Machine-learning estimates (not calculations):

With ML-r2SCAN+U, we obtain for Hf3Ti3Hg4Te8Se8 (P-1) an enthalpy of formation of -0.84 eV per atom.